Estimated by a model fitted to DFT

1. SnO in P4/nmm, diffusing C interstitials carrying total charge +2, tetragonal: ML-predicted HSE06 activation energy for migration 1.09 eV